compound & symmetry & theory & remark & κ$_{L}$,min [W/mK] \\
\hline
BiVP$_{4}$O$_{14}$ & P1 & ML-r2SCAN+U & - & 1.06 \\
V6Ga2N & P-62m & ML-r²SCAN & probably metallic, and in good metals electrons carry most of the heat & 1.41 \\
LaAsSb$_{4}$ & P2$_{1}$/m & ML-r²SCAN & probably metallic, and in good metals electrons carry most of the heat & 0.430 \\
W$_{4}$MoAl$_{4}$Zr$_{2}$Ca & P2/m & ML-r²SCAN & probably metallic, and in good metals electrons carry most of the heat & 0.89 \\
AgPN$_{2}$ & R32 & ML-r²SCAN & - & 1.52 \\
Ti2Nb2SbP3 & P6/mmm & ML-r²SCAN & probably metallic, and in good metals electrons carry most of the heat & 1.15 \\
yttrium indium sulfide Y$_{3}$InS$_{6}$ & Cmc2$_{1}$ & ML-r²SCAN & - & 0.721 \\
In-Fe-Ir-Pt compound In$_{4}$Fe$_{3}$Ir$_{6}$Pt$_{3}$ & P3m1 & ML-r²SCAN & probably metallic, and in good metals electrons carry most of the heat & 0.760 \\
Cu$_{4}$LaGeP$_{2}$ & P4/nmm & ML-r²SCAN & probably metallic, and in good metals electrons carry most of the heat & 0.97 \\
AlSi6As7O24 & Pmm2 & ML-r²SCAN & - & 0.93 \\
Ta-Zn-In compound TaZn$_{2}$In & P4/mmm & ML-r²SCAN & probably metallic, and in good metals electrons carry most of the heat & 0.86 \\
radium copper zinc phosphide Ra$_{3}$Cu$_{2}$Zn$_{2}$P$_{4}$ & P$\bar{3}$m1 & ML-r²SCAN & probably metallic, and in good metals electrons carry most of the heat & 0.604 \\
Y$_{6}$Ge$_{3}$Cl$_{5}$ & C2/m & ML-r²SCAN & probably metallic, and in good metals electrons carry most of the heat & 0.604 \\
strontium nickel fluoride SrNiF$_{5}$ & P2$_{1}$2$_{1}$2$_{1}$ & ML-r2SCAN+U & - & 0.98 \\
CdZn2F6 & P42/mnm & ML-r²SCAN & - & 1.04 \\
K3LiIrO4 & C2/c & ML-r²SCAN & - & 0.693 \\
calcium gallium antimonide CaGa$_{2}$Sb$_{2}$ & P6$_{3}$/mmc & ML-r²SCAN & probably metallic, and in good metals electrons carry most of the heat & 0.560 \\
Sc-Pd-Sn compound Sc$_{6}$PdSn$_{2}$ & P$\bar{6}$2m & ML-r²SCAN & probably metallic, and in good metals electrons carry most of the heat & 0.726 \\
platinum indium germanide Pt$_{5}$InGe & P4/mmm & ML-r²SCAN & probably metallic, and in good metals electrons carry most of the heat & 0.714 \\
Nd$_{4}$S$_{3}$F$_{6}$ & C2/c & ML-r2SCAN+rVV10 & - & 0.92 \\
La-Mg compound La$_{13}$Mg$_{2}$ & P$\bar{1}$ & ML-r²SCAN & probably metallic, and in good metals electrons carry most of the heat & 0.292 \\
potassium gallium selenide K$_{2}$Ga$_{2}$Se$_{7}$ & C2/c & ML-r²SCAN & - & 0.350 \\
Sc-Cu-Ga compound Sc$_{6}$Cu$_{5}$Ga & Cmmm & ML-r²SCAN & probably metallic, and in good metals electrons carry most of the heat & 0.94 \\
ZrZnAl6 & C2 & ML-r²SCAN & probably metallic, and in good metals electrons carry most of the heat & 1.17 \\